Rough figures, taken from calculations and perturbed at random

| Crystal | System | Method | Transition level above valence band (+2/0) [eV] |
|---|---|---|---|
| θ-Al2O3 | H_i defect adjacent to Si at a site normally held by Al | approximate HSE06 | 3.2 |